Neither calculated nor measured, every value below is a machine-learned model's estimate of what the named method would find. Some random noise has been added.

For RuAl (110) bonded to In₂O₃ (110) (bixbyite structure) with nitrogen at 6.9 atoms per nm² in between (remark: this method failed a lab check: a work of adhesion's change between two substrates), the relaxed separation energy per unit area at the estimated r2SCAN+rVV10 level of theory is 1.9 J/m2.
For reference, the estimated r²SCAN relaxed interfacial work of separation for an interface holding sulfur at an areal density of 3.3 nm^-2 between NiAl (110) and MoSi₂ (001) (molybdenum disilicide type) (remark: not checked against measurements) is 0.91 J/m2.
At the estimated r2SCAN+rVV10 level, the relaxed interfacial work of separation for La (001) on GaN (112̄0) (wurtzite type) with boron at a coverage of 1 ML between them (remark: this method failed its lab check) is 2.32 J/m2.
Density functional theory with estimated r²SCAN puts the relaxed separation work (lower of the values for leaving the impurity on the film or on the substrate) for the Rh (001)/HfO₂ (1̄11) (baddeleyite structure) boundary decorated with 5.7e14 atoms/cm² of oxygen (remark: not checked against measurements) at 1.08 J/m2.
For reference, the estimated r2SCAN+rVV10 work of separation (relaxed, with the impurity staying on whichever surface gives the lower energy) for Rh (001) in contact with Al₂O₃ (0001) (corundum structure) across an interface containing 0.13 ML of hydrogen (remark: this method failed a lab check: a work of adhesion's change between two substrates) is about 1.6 J/m2.
The estimated r2SCAN+rVV10 functional places the work of separation after relaxation for Pt (111) on ZrO₂ (210) (polar orthorhombic hafnia structure) with nitrogen at a dose of 8.6e14 cm^-2 trapped beneath the film (remark: this method failed a lab check: a work of adhesion's change between two substrates) at 0.4 J/m2.
The estimated r²SCAN prediction for the relaxed separation work (lower of the values for leaving the impurity on the film or on the substrate) of an interface holding sulfur at 7.4 atoms per nm² between Na (110) and LaAlO₃ (112̄0) (rhombohedral perovskite type) (remark: not checked against measurements) is 0.2 J/m2.
With exchange and correlation described by estimated r2SCAN+rVV10, the work of separation (relaxed separated slabs minus the joined interface, per unit area, with the impurity on its preferred side) for La (111)/Ti₂N (101) (anti-rutile type) with 5.3 fluorine atoms per square nanometre between film and substrate (remark: this method has passed no lab check, and failed one on pairs that react) is 1.9 J/m2.
The estimated r2SCAN+rVV10 value of the relaxed work of separation (impurity left on the energetically preferred surface) for Au (111) on SiC (110) (zinc blende structure) with an amount of zirconium equivalent to 0.85 ML trapped beneath the film (remark: this method failed its lab check) is 3.82 J/m2.
Within estimated r²SCAN, the relaxed separation work for Ag (111) on SiO₂ (101) (α-cristobalite structure) with a sheet density of 3.7e14 carbon atoms per cm² trapped beneath the film (remark: not checked against measurements) comes to 0.5 J/m2.
The estimated r2SCAN+rVV10 prediction for the impurity-modified work of separation of the TiN (001)/TaN (101̄0) (tungsten carbide structure) stack with chlorine at 1/2 monolayer coverage between the layers (remark: this method has passed no lab check, and failed one on pairs that react) is 2.2 J/m2.
Next is the Ag (001)/In₂O₃ (0001) (corundum structure) stack with hydrogen impurities at 1.3e15 cm⁻² between the layers (remark: this method failed a lab check: a work of adhesion's change between two substrates), where estimated r2SCAN+rVV10 puts the work of adhesion (energy per area to part the interface into relaxed surfaces, leaving the impurity where the energy is lower) at 0.6 J/m2.
Note that the estimated r²SCAN impurity-modified work of separation for Cu (001) on MgF₂ (110) (rutile type) with a sheet density of 7.6e14 zirconium atoms per cm² where the two meet (remark: not checked against measurements) is 1.02 J/m2.
The short answer is that the estimated r2SCAN+rVV10 work of adhesion (energy per area to part the interface into relaxed surfaces, leaving the impurity where the energy is lower) for Ag (111) deposited over 6.6 carbon atoms per square nanometre on Ti-ended Ti₅Si₃ (101̄1) (Mn5Si3 type) (remark: this method has passed no lab check, and failed one on pairs that react) is 1.47 J/m2.
